These calculated values have been blurred a little, so none is exact

When the S–vacancy complex (SN–VN) in c-boron nitride is calculated with approximate hybrid DFT (HSE06) (remark: S_N–v_N can rearrange into a lower defect; at or just beyond a band edge in HSE06), the charge-state transition level (2+/3+) referenced to the VBM is -0.35 eV. When La on Hf's site next to interstitial Cu in monoclinic HfO2 in P21/c is calculated with approximate hybrid DFT (HSE06), the charge-state transition level (+/2+) referenced to the VBM is 0.88 eV. We ran approximate hybrid DFT (HSE06) on the Zr–vacancy complex (ZrY–VY) in cubic yttrium oxide (remark: the host may rearrange around Zr_Y–v_Y(+1)) and found that its charge-state transition level (2-/+) referenced to the VBM is 0.92 eV. When the Al–Be complex (AlSi–BeSi) in 4H-silicon carbide in P63mc, hexagonal is calculated with approximate hybrid DFT (HSE06), the charge-state transition level (-/0) referenced to the VBM is 0.13 eV. When Y on Al's site next to a vacancy of O in alpha-Al2O3 in R-3c is calculated with approximate hybrid DFT (HSE06) (remark: a lower state of Y_Al–v_O(+3) may be missing), the charge-state transition level (2+/3+) referenced to the VBM is 0.58 eV. When Li on Ga's site in β-Ga2O3 in C2/m is calculated with approximate hybrid DFT (HSE06), the charge-state transition level (-/0) referenced to the VBM is 1.73 eV. We ran approximate hybrid DFT (HSE06) on Si vacancy in diamond cubic Si in Fd-3m and found that its charge-state transition level (0/+) referenced to the VBM is 0.07 eV. When Mg on Si's site in alpha-quartz SiO2 in P3221 is calculated with approximate hybrid DFT (HSE06) (remark: the host may rearrange around Mg_Si(0)), the charge-state transition level (-/0) referenced to the VBM is 2.34 eV. When Sc at the Zr position (ScZr) in monoclinic zirconia in P21/c, monoclinic is calculated with approximate hybrid DFT (HSE06) (remark: the host may rearrange around Sc_Zr(+1)), the charge-state transition level (0/+) referenced to the VBM is 0.72 eV. When the B–Ga complex (BMg–GaMg) in B1 magnesium oxide is calculated with approximate hybrid DFT (HSE06) (remark: B_Mg–Ga_Mg(-2) has rearranged away from the named sites; B_Mg–Ga_Mg(-3) has rearranged away from the named sites; the host may rearrange around B_Mg–Ga_Mg(-3); some electrons of B_Mg–Ga_Mg(-3) may be the host's own), the charge-state transition level (3-/2-) referenced to the VBM is 6.3 eV.